Estimates from a network trained on simulations for possibly hypothetical materials (not first-principles results):

ML-r2SCAN meta-GGA gives a neutral O vacancy in GaVO4 in Cmcm (O-rich) an energy of formation of 4.75 eV.